tungsten chromium silicide WCr4Si (space group F-43m, #216) by ML-DFT (r2SCAN) → estimated band gap 0.00 eV
Co2NiAl (space group I-4m2) by ML-DFT (r2SCAN) → plasma frequency 6.20 eV
MgCdTe2 (space group Cm) by ML-DFT (r2SCAN) → mean electron effective mass 0.166 electron masses
amorphous Te-Ga-W (6 at.% Ga and 5 at.% W, balance Te) by ML-r2SCAN with HSE06's shift (remark: a learned potential made the glass; this method failed a lab check) → estimated Tauc gap 0.57 eV
Ge5Mn3O12Cl (space group P63/m, #176) by ML-r2SCAN+U → estimated band gap 2.35 eV
amorphous N29H48B12Si11 at 2.708 g/cm³ by ML-r2SCAN+rVV10 (remark: a learned potential made the glass) → formation energy -0.44 eV/atom
lithium iron aluminum oxide Li3FeAl2O6 (space group C2/m, #12) by ML-r2SCAN and r2SCAN+rVV10 → static dielectric constant 14.6
Y2O3(110) on LaMg(111) by ML-r2SCAN+rVV10 (remark: this method failed a lab check) → work of separation 1.87 J/m²
Rb6Ca6Ti3Si2Hg3O14 (space group I-4m2) by ML-r2SCAN+rVV10 → shear modulus 26.4 GPa
Al0.8125Ga0.1875As0.9375P0.0625/InP on InP(110) by ML-HSE06 with spin–orbit coupling (remark: this method failed a lab check) → electron barrier from the first layer into the second -0.41 eV
intermetallic Sc4AgIr3Rh4 (space group Imm2, #44) by ML-DFT (r2SCAN) → shear modulus 72 GPa
Zn3MgS4 (space group I-42m), Zn on S's site by ML-r2SCAN with HSE06 band edges (remark: further charges may be stable) → transition level above valence band (+1/0) 2.20 eV
amorphous Al-Fe-Y-Si (36 at.% Fe, 9 at.% Y and 4 at.% Si, balance Al) by ML-DFT (r2SCAN) (remark: a learned potential made the glass) → density 4.63 g/cm³
GaF3 (space group Pnma), Mg on Ga's site, in the growth that favours it most by ML-r2SCAN with HSE06 band edges (remark: further charges may be stable) → formation energy with Fermi level in mid gap 0.04 eV
Na3As(0001) on TiO2(100) (P42/mnm) by ML-r2SCAN+rVV10 (remark: this method failed a lab check) → work of separation 0.66 J/m²
V in Pt at 900 K by ML-DFT (r2SCAN) → free energy of segregation to grain boundaries 0.02 eV
Au(001) on SrO(110) (rock salt structure) by ML-r2SCAN+rVV10 with HSE06 band edges → electron barrier 2.43 eV
P (space group Cmce), dilute Mg solute by ML-r2SCAN+rVV10 → heat of solution from its element -0.08 eV
magnesium fluoride Mg2F5 (space group Cc, #9) by ML-r2SCAN+U → hole mass 15.8 m_e
SrCrSiSO8 (space group P-1, #2) by ML-r2SCAN and HSE06 → electronic permittivity 2.97
monolayer SnSe on VS2 by ML-r2SCAN+rVV10 → unrelaxed work of separation 0.42 J/m²
AgNbO3/AgTaO3 on SrZr0.5Ti0.5O3(001) by an ML model of a dielectric-dependent hybrid with spin–orbit coupling (remark: this method failed a lab check) → electron barrier from the first layer into the second 0.80 eV
β-Ga2O3/β-Al0.25In0.5Ga1.25O3 heterostructure on β-AlIn0.5Ga0.5O3(001) by an ML model of a dielectric-dependent hybrid with spin–orbit coupling (remark: this method failed a lab check) → hole barrier from the first layer into the second -0.12 eV
scandium phosphide Sc2P5 (space group P21/c, #14), neutral P-site vacancy (V_P), P-rich by ML-DFT (r2SCAN) → formation energy 1.01 eV